NiPdF$_4$ (nickel palladium fluoride) (space group C2/c, monoclinic)
functional: ML-r2SCAN+U
m$_h$*: 5.0 m0

Gd$_3$Si$_6$N$_{11}$ (space group P4bm, tetragonal)
functional: ML-r2SCAN+rVV10
m$_h$*: 1.78 m0

Sr$_2$Ca$_2$OS$_2$F$_2$ (space group I4/mmm, tetragonal)
functional: ML-r2SCAN
m$_h$*: 1.44 m0

K$_2$PuSi$_3$O$_9$ (space group P6$_3$/m, hexagonal)
functional: ML-r2SCAN
m$_h$*: 10.4 m0

Se$_{28}$H$_{36}$S$_2$ (space group P$\bar{1}$, triclinic)
functional: ML-r2SCAN+rVV10
m$_h$*: 3.6 m0

PbSe$_2$O$_5$ (space group C2/c, monoclinic)
functional: ML-r2SCAN
m$_h$*: 2.08 m0

Na$_2$BaP$_2$O$_7$ (space group P2$_1$/c, monoclinic)
functional: ML-r2SCAN
m$_h$*: 11.2 m0

Ba$_4$RuW$_2$O$_{10}$ (barium ruthenium tungsten oxide) (space group P$\bar{1}$, triclinic)
functional: ML-r2SCAN
m$_h$*: 2.89 m0

InGa$_7$As$_8$ (indium gallium arsenide) (space group F$\bar{4}$3m, cubic)
functional: ML-r2SCAN
m$_h$*: 0.40 m0

CsLiCdO$_2$ (cesium lithium cadmium oxide) (space group P2$_1$/c, monoclinic)
functional: ML-r2SCAN
m$_h$*: 3.3 m0

K6Ag2Te2PtCl6 (space group Cmce, no. 64)
functional: ML-r2SCAN
m$_h$*: 1.35 m0

AgPaO$_3$ (silver protactinium oxide) (space group Pnma, orthorhombic)
functional: ML-r2SCAN
m$_h$*: 2.09 m0

Ca$_7$CdZn$_8$O$_{16}$ (calcium cadmium zinc oxide) (space group Cm, monoclinic)
functional: ML-r2SCAN
m$_h$*: 2.15 m0

PdRuF$_6$ (palladium ruthenium fluoride) (space group C2/m, monoclinic)
functional: ML-r2SCAN+rVV10
m$_h$*: 4.1 m0

KMgH$_2$F (space group P4/mmm, tetragonal)
functional: ML-r2SCAN
m$_h$*: 0.79 m0

Y$_2$UBi$_6$Au$_2$S$_{16}$ (space group C2/m, monoclinic)
functional: ML-r2SCAN+rVV10
m$_h$*: 2.42 m0

Li$_4$Pb$_3$O$_8$ (lithium lead oxide) (space group R$\bar{3}$m, rhombohedral)
functional: ML-r2SCAN
m$_h$*: 2.84 m0

Y3CF5 (space group C2/c)
functional: ML-r2SCAN
m$_h$*: 3.9 m0

Al$_2$GeTe$_4$ (space group I$\bar{4}$, tetragonal)
functional: ML-r2SCAN+rVV10
m$_h$*: 0.64 m0

BiNbO3(O2) (space group P21/m)
functional: ML-r2SCAN+rVV10
m$_h$*: 3.4 m0

Ta$_3$Lu(PO$_4$)$_6$ (space group Pc, monoclinic)
functional: ML-r2SCAN
m$_h$*: 18.7 m0

Na5NdW4O16 (space group I41/a)
functional: ML-r2SCAN
m$_h$*: 14.2 m0

KMnO4 (space group Pnma)
functional: ML-r2SCAN
m$_h$*: 6.9 m0

Sr$_{11}$BeAs$_8$ (strontium beryllium arsenide) (space group P2$_1$/c, monoclinic)
functional: ML-r2SCAN+rVV10
m$_h$*: 1.59 m0